| Crystal | Symmetry | Theory | Remark | Estimated Eg [eV] |
|---|---|---|---|---|
| O1 S6 Sm4 | P6₃mc, no. 186 | ML-HSE | 4f levels left out | 2.69 |